Estimated by a model fitted to DFT

Within ML-estimated HSE06, a complex of O at a Zr site and Ta on the Zr site in monoclinic ZrO2 is found to have a binding energy of the -4 complex of 0.9 eV.
Within ML-estimated HSE06, a Mg_Hf substitution beside lutetium at a hafnium site in polar orthorhombic HfO2 is found to have an association energy for Lu_Hf(-1) + Mg_Hf(0) → Lu_Hf–Mg_Hf(-1) of 0.6 eV.
Within ML-estimated HSE06, a complex of an I_O substitution and lithium at a zinc site in crystalline InGaZnO4, with Ga and Zn ordered in rows is found to have a pair binding energy (I_O(+2) + Li_Zn(0) → I_O–Li_Zn(+2)) of 1.81 eV.
A pair made of a vanadium interstitial defect and a Zn self-interstitial in wurtzite zinc oxide [P6<sub>3</sub>mc] was studied in ML-hybrid DFT (HSE06), where its binding energy (positive if they attract) (vanadium_i(+1) + Zn_i(+2) + e⁻ → vanadium_i–Zn_i(+2)) equals -0.15 eV.
Within ML-predicted HSE06, Te on Si's site next to interstitial vanadium (V, which isn't a vacancy) in diamond cubic Si [Fd-3m] is found to have a pair binding energy (isolated defects minus complex) for E_F at the VBM of -0.83 eV.